ML-r2SCAN+rVV10 gives La8TeP4S3 (space group R3m, No. 160) a shear elastic modulus of 44.1 GPa.
ML-r2SCAN predicts that rhodium dihydride (space group I4/mmm, No. 139) has a shear elastic modulus of 42.0 GPa.
ML-r2SCAN+U+rVV10 predicts that CoGa6Mg2O12 (space group P-1, No. 2) has a shear elastic modulus of 90 GPa.
ML-r2SCAN gives InMgY (space group P-62m, No. 189) a shear elastic modulus of 44.0 GPa.
ML-r2SCAN gives La2LuTa3O12 (space group C2/c) a shear elastic modulus of 62 GPa.
ML-r2SCAN gives SnAu11Ba (space group Fmmm, No. 69) a shear elastic modulus of 16.0 GPa.
ML-r2SCAN+rVV10 predicts that CaCdC2O6 (space group R-3, No. 148) has a shear elastic modulus of 35.3 GPa.
ML-r2SCAN gives PtCoMn2 (space group Pmm2, No. 25) a shear elastic modulus of 75 GPa.
ML-r2SCAN gives Al3Co20B7 (space group Fm-3m, No. 225) a shear elastic modulus of 111 GPa.
ML-r2SCAN+rVV10 predicts that CaCu2As3 (space group Cmcm) has a shear elastic modulus of 27.3 GPa.
ML-r2SCAN gives CuBaC (space group P-3m1, No. 164) a shear elastic modulus of 18.6 GPa.
ML-r2SCAN predicts that Ba6Sr5Si4Ag3Rh2 (space group Cmcm, No. 63) has a shear elastic modulus of 13.3 GPa.